Estimates, from a fitted model

For each compound: ML-estimated melting point [kelvin]; ML-estimated Debye temperature [kelvins]
AsFeSb: 1179 422
F8Mg3Sr: 1379 481
BeCu2SnTe4: 1058 235
Br9In2Rb3: 731 126
C2Pd: 1383 397
Tm0.8Tl0.88Sn0.12Se2: 1364 172
BiSb: 687 154
Ba2In: 965 128
Ir2Rh (space group Fddd, orthorhombic): 2397 435
Cl5Cs3Cu: 742 129
Na3GeTe3: 836 172
Bi2Rh3TeSe: 1194 193
MnAlNi (space group F-43m): 1491 435
Cl3NSm2: 1325 240
Ce26Ge9Nd8: 1249 166
AuK: 895 147
Tl13Sn3MoS16: 751 124
Er26Mn8Pb9: 1475 201
BBi2: 737 141
CoGeRh2 (space group I4/mmm, tetragonal): 1455 328
Na8CeO6: 1287 460
Li9Er26Ru8 (space group P4/mbm): 1083 192
Cd2Cl13Cs3Gd2: 915 161
BrGe2: 684 201